Estimates for ideal, clean interfaces

| formula | functional | work of separation W$_{sep}$ [J/m2] |
|---|---|---|
| fcc Co(110) covered by ZrSiS(001) | estimated r2SCAN+rVV10 | 1.87 |
| InGaO$_3$(0001) covered by CaSnF$_6$(01$\bar{1}$2) | estimated r2SCAN+rVV10 | 0.95 |